Crystal	Theory	Result
P63/mmc MnTe(11-20) on Ia-3 La2O3(110)	ML-r2SCAN+rVV10 with HSE06 band edges	E_v(MnTe) - E_v(La2O3) 2.69 eV
tetragonal AlGaAs2 (001) [zincblende (100)]/cubic Rb2Se (111)	ML-r2SCAN+rVV10 with HSE06 band edges	E_v(AlGaAs2) - E_v(Rb2Se) 0.98 eV
cubic CaTe (100)/orthorhombic Cs2Se3 (110)	ML-r2SCAN+rVV10 with HSE06 band edges	E_v(CaTe) - E_v(Cs2Se3) 0.35 eV
tetragonal ZrO2 (100)/β-TeO3 (01-12), coincidence cell 2	ML-r2SCAN+rVV10 with HSE06 band edges	E_v(ZrO2) - E_v(TeO3) 2.01 eV
tetragonal Cu2ZnGeS4 (001)/cubic LuNiSb (100), coincidence cell 3	ML-r2SCAN+rVV10 with HSE06 band edges	E_v(Cu2ZnGeS4) - E_v(LuNiSb) -1.07 eV
tetragonal LaOF (101)/cubic PbSe (111)	ML-r2SCAN+rVV10 with HSE06 band edges	E_v(LaOF) - E_v(PbSe) -2.95 eV
cubic BaTe (100)/tetragonal BaTe2 (112), coincidence cell 3	ML-r2SCAN+rVV10 with HSE06 band edges	E_v(BaTe) - E_v(BaTe2) -0.75 eV
tetragonal LiOH (001)/orthorhombic ScAlN2 (110) [wurtzite (10-10)]	ML-r2SCAN+rVV10 with HSE06 band edges	E_v(LiOH) - E_v(ScAlN2) -2.91 eV